Machine-learning estimates, not calculations

Calculations on Fd-3m carbon(111)/R-3 magnesium titanate (0001) with estimated r2SCAN+rVV10 yield a work per unit area to separate the interface into two free surfaces of 0.1 J/m².
Calculations on F-43m zinc selenide (110)/Fm-3m lead selenide (100) with estimated r2SCAN+rVV10 yield a work per unit area to separate the interface into two free surfaces of 0.29 J/m².
With estimated r2SCAN+rVV10, we obtain for Fm-3m silver(111)/R-3m MgAl2Se4(0001) (remark: this method failed a lab check: work of separation) a work per unit area to separate the interface into two free surfaces of 0.45 J/m².
Calculations on P6/mmm NbAu2(10-10) on I-42d CuGaSe2(101) with estimated r2SCAN+rVV10 (remark: this method failed a lab check: work of separation) yield a work per unit area to separate the interface into two free surfaces of 2.3 J/m².
With estimated r2SCAN+rVV10, we obtain for I4/mmm Mn2Au(001) on Fd-3m C(110) (remark: this method failed a lab check: work of separation) a work per unit area to separate the interface into two free surfaces of 4.04 J/m².
With estimated r2SCAN+rVV10, we obtain for Cmmm BiTi8O7(010)/R-3m strontium nitride iodide (10-14) (remark: this method failed a lab check: work of separation) a work per unit area to separate the interface into two free surfaces of 0.73 J/m².
Calculations on the lead(111)–WSi-terminated pentatungsten trisilicide (110) interface with estimated r2SCAN+rVV10 (remark: this method has passed no lab check, and failed one on pairs that react) yield a reversible work per unit area to separate the interface into two free surfaces of 2.12 J/m².
Calculations on P63/mmc Ti2AlC(0001)/R-3c alumina(11-23) with estimated r2SCAN+rVV10 (remark: this method failed a lab check: work of separation) yield a work per unit area to separate the interface into two free surfaces of 2.39 J/m².